ML-r2SCAN predicts that a (010) slab of PdMn<sub>3</sub>Zn<sub>4</sub> in Pmmm has a specific surface energy of 1.47 J/m².
ML-HSE06 gives Bi<sub>2</sub>In<sub>9</sub>SrTe<sub>4</sub>Se in P1 a predicted E<sub>g</sub> of 0.00 eV.
ML-r2SCAN gives Ba2Ti2ZnPbO9 in Pnma a modulus of rigidity (G) of 59 GPa.
ML-r²SCAN+rVV10 with HSE06 band edges predicts that Pnma Cr3C2(001) on Fd-3m Ge(100) (remark: this method failed a lab check) has an n-SBH of 0.62 eV.
ML-r2SCAN gives Mn<sub>12</sub>Ta<sub>3</sub>Hf<sub>3</sub>C<sub>8</sub>N<sub>9</sub> in P4mm a bulk modulus of 202 GPa.
ML-HSE06 + SOC predicts that the interface of SiGe (Ge fraction 0.15625) with GaAsP (P fraction 0.375) on Si<sub>0.75</sub>Ge<sub>0.25</sub>(001) (remark: this method failed a lab check) has a barrier height for holes going from the first layer to the second layer of -0.11 eV.
ML-r²SCAN+rVV10 gives the (103) surface of Ni4Zn in I4/mmm a specific surface energy of 2.40 J/m².
ML-r2SCAN gives Y<sub>2</sub>PO<sub>8</sub>As in I-4m2 an effective mass of holes of 3.6 m0.
ML-r²SCAN+U predicts that AuNaTl<sub>2</sub>F<sub>6</sub> in I4/mmm has an E<sub>form</sub> of -2.01 eV/atom.
ML-HSE06 + SOC gives the interface of Si<sub>0.875</sub>Ge<sub>0.03125</sub>Sn<sub>0.09375</sub> with AlGaAs (Al fraction 0.25) on Si(001) (remark: this method failed a lab check) a barrier height for holes going from the first layer to the second layer of 0.08 eV.
ML-r²SCAN+rVV10 predicts that a neutral Sb-site vacancy in Ga<sub>6</sub>ScBa<sub>3</sub>Sb<sub>7</sub> in P-1 (in the antimony-rich limit) has a formation energy E<sub>f</sub> of 1.76 eV.
an ML model of a dielectric-dependent hybrid + SOC gives the interface of β-AlGaO<sub>3</sub> with β-Al<sub>0.75</sub>In<sub>0.25</sub>GaO<sub>3</sub> on β-Al<sub>0.25</sub>In<sub>0.25</sub>Ga<sub>1.5</sub>O<sub>3</sub>(001) (remark: this method failed a lab check) a barrier height for electrons going from the first layer to the second layer of -0.42 eV.